Machine-learning estimates, not calculations

Formula  Symmetry  System  Functional  Migration barrier [eV]
O2 Zr1  P42/nmc, #137  Pt(i) migration, tetragonal, doubly positive  ML-estimated r2SCAN  2.23
Hf1 O2  Pca21, #29  S(i) migration, polar orthorhombic, net charge 0  estimated r2SCAN  0.95